# ML estimates (not calculations)

* a-SiO2/a-HfO2 interface with Dy–Bi oxide interlayer (cation ratio 75:25): ML-r²SCAN (remark: a learned potential made the glass; this method failed a lab check; the HfO2 is largely crystalline) threshold voltage shift -0.522 V
* a-SiO2/a-HfO2 interface with W–Zr oxide interlayer (cation ratio 50:50): ML-r²SCAN (remark: a learned potential made the glass; this method failed a lab check; the HfO2 is largely crystalline) threshold voltage shift -0.150 V
* amorphous SiO2/HfO2 gate stack with 3.6×10¹⁴ cations/cm² in its 50% Be–50% Ti oxide dipole layer: ML-r²SCAN (remark: a learned potential made the glass; this method failed a lab check; the HfO2 is largely crystalline) threshold voltage shift 0.030 V
* a-SiO2/a-HfO2 interface with Ca–Sm oxide interlayer (cation ratio 50:50): ML-r²SCAN (remark: a learned potential made the glass; this method failed a lab check; the HfO2 is largely crystalline) threshold voltage shift -0.722 V
* a-SiO2/a-HfO2 interface with Cs–Ce oxide interlayer (cation ratio 75:25): ML-r²SCAN (remark: a learned potential made the glass; this method failed a lab check; the HfO2 is largely crystalline) threshold voltage shift -1.641 V
* a-SiO2/a-HfO2 interface with Ac–Sc oxide interlayer (cation ratio 75:25): ML-r²SCAN (remark: a learned potential made the glass; this method failed a lab check; the HfO2 is largely crystalline) threshold voltage shift -0.518 V
* a-SiO2/a-HfO2 interface with Sm–Ti oxide interlayer (cation ratio 75:25): ML-r²SCAN (remark: a learned potential made the glass; this method failed a lab check; the HfO2 is largely crystalline) threshold voltage shift -0.363 V
* a-SiO2/a-HfO2 interface with Mg–Sc oxide interlayer (cation ratio 50:50): ML-r²SCAN (remark: a learned potential made the glass; this method failed a lab check; the HfO2 is largely crystalline) threshold voltage shift -0.256 V
* amorphous SiO2/HfO2 interface modified by a layer of indium oxide: ML-r²SCAN (remark: a learned potential made the glass; this method failed a lab check; the HfO2 is largely crystalline) threshold voltage shift -0.168 V
* a-SiO2/a-HfO2 interface with Na–Ge oxide interlayer (cation ratio 75:25): ML-r²SCAN (remark: a learned potential made the glass; this method failed a lab check; the HfO2 is largely crystalline) threshold voltage shift -1.225 V
* a-SiO2/a-HfO2 interface with Po–Ga oxide interlayer (cation ratio 75:25): ML-r²SCAN (remark: a learned potential made the glass; this method failed a lab check; the HfO2 is largely crystalline) threshold voltage shift -0.720 V
* a-SiO2/a-HfO2 interface with Li–Nb oxide interlayer (cation ratio 75:25): ML-r²SCAN (remark: a learned potential made the glass; this method failed a lab check; the HfO2 is largely crystalline) threshold voltage shift -0.805 V
* amorphous SiO2/HfO2 with an oxide layer of 50% Ra and 50% Y: ML-r²SCAN (remark: a learned potential made the glass; this method failed a lab check; the HfO2 is largely crystalline) threshold voltage shift -0.802 V
* amorphous SiO2/HfO2 gate stack with 3.6×10¹⁴ cations/cm² in its 50% Ba–50% La oxide dipole layer: ML-r²SCAN (remark: a learned potential made the glass; this method failed a lab check; the HfO2 is largely crystalline) threshold voltage shift -1.063 V
* amorphous SiO2/HfO2 with an oxide layer of 50% Cs and 50% Hg: ML-r²SCAN (remark: a learned potential made the glass; this method failed a lab check; the HfO2 is largely crystalline) threshold voltage shift -1.664 V
* a-SiO2/a-HfO2 interface with B–Sc oxide interlayer (cation ratio 50:50): ML-r²SCAN (remark: a learned potential made the glass; this method failed a lab check; the HfO2 is largely crystalline) threshold voltage shift -0.173 V
* a-SiO2/a-HfO2 interface with Pm–Mo oxide interlayer (cation ratio 75:25): ML-r²SCAN (remark: a learned potential made the glass; this method failed a lab check; the HfO2 is largely crystalline) threshold voltage shift -0.423 V
* amorphous SiO2/HfO2 with an oxide layer of 50% Ho and 50% Zr: ML-r²SCAN (remark: a learned potential made the glass; this method failed a lab check; the HfO2 is largely crystalline) threshold voltage shift -0.209 V
* a-SiO2/a-HfO2 interface with Pm–Sc oxide interlayer (cation ratio 75:25): ML-r²SCAN (remark: a learned potential made the glass; this method failed a lab check; the HfO2 is largely crystalline) threshold voltage shift -0.469 V
* a-SiO2/a-HfO2 interface with Na–Mo oxide interlayer (cation ratio 50:50): ML-r²SCAN (remark: a learned potential made the glass; this method failed a lab check; the HfO2 is largely crystalline) threshold voltage shift -1.106 V
* amorphous SiO2/HfO2 with an oxide layer of 75% Ce and 25% Nd: ML-r²SCAN (remark: a learned potential made the glass; this method failed a lab check; the HfO2 is largely crystalline) threshold voltage shift -0.490 V
* amorphous SiO2/HfO2 with an oxide layer of 75% Bi and 25% Ca: ML-r²SCAN (remark: a learned potential made the glass; this method failed a lab check; the HfO2 is largely crystalline) threshold voltage shift -0.807 V
* amorphous SiO2/HfO2 gate stack with 3.6×10¹⁴ cations/cm² in its 50% Dy–50% C oxide dipole layer: ML-r²SCAN (remark: a learned potential made the glass; this method failed a lab check; the HfO2 is largely crystalline) threshold voltage shift -0.380 V
* a-SiO2/a-HfO2 interface with Ho–Tc oxide interlayer (cation ratio 75:25): ML-r²SCAN (remark: a learned potential made the glass; this method failed a lab check; the HfO2 is largely crystalline) threshold voltage shift -0.303 V
* a-SiO2/a-HfO2 interface with Ga–La oxide interlayer (cation ratio 50:50): ML-r²SCAN (remark: a learned potential made the glass; this method failed a lab check; the HfO2 is largely crystalline) threshold voltage shift -0.357 V
* a-SiO2/a-HfO2 interface with Rb–Ho oxide interlayer (cation ratio 75:25): ML-r²SCAN (remark: a learned potential made the glass; this method failed a lab check; the HfO2 is largely crystalline) threshold voltage shift -1.709 V
* amorphous SiO2/HfO2 with an oxide layer of 75% Ba and 25% Th: ML-r²SCAN (remark: a learned potential made the glass; this method failed a lab check; the HfO2 is largely crystalline) threshold voltage shift -1.148 V
* amorphous SiO2/HfO2 with a dipole layer of Nb oxide (10.9×10¹⁴ cations/cm²): ML-r²SCAN (remark: a learned potential made the glass; this method failed a lab check; the HfO2 is largely crystalline) threshold voltage shift -0.238 V
* amorphous SiO2/HfO2 with an oxide layer of 75% Be and 25% Lu: ML-r²SCAN (remark: a learned potential made the glass; this method failed a lab check; the HfO2 is largely crystalline) threshold voltage shift -0.034 V
* amorphous SiO2/HfO2 with an oxide layer of 75% Li and 25% Zr: ML-r²SCAN (remark: a learned potential made the glass; this method failed a lab check; the HfO2 is largely crystalline) threshold voltage shift -0.739 V
* a-SiO2/a-HfO2 interface with Sn–P oxide interlayer (cation ratio 75:25): ML-r²SCAN (remark: a learned potential made the glass; this method failed a lab check; the HfO2 is largely crystalline) threshold voltage shift -0.159 V
* amorphous SiO2/HfO2 gate stack with 3.6×10¹⁴ cations/cm² in its 50% Ge–50% Sn oxide dipole layer: ML-r²SCAN (remark: a learned potential made the glass; this method failed a lab check; the HfO2 is largely crystalline) threshold voltage shift -0.062 V